ordered Rb$_{1.5}$Li$_{0.5}$CuH$_3$ (P-3m1) / ML-r²SCAN / effective mass of a hole (m*$_h$) 1.92 m_e